{"compound": "KNaTl2Cl4", "space_group": "P2/m", "method": "ML-r2SCAN+rVV10", "m_h* [m₀]": 1.2}
{"compound": "Sr4Ca2Si6O12(CN2)3N2", "space_group": "P-1", "method": "ML-PBE0", "remark": "without LO-TO splitting", "highest phonon wavenumber at q = 0 (without LO–TO splitting) [1/cm]": 2161}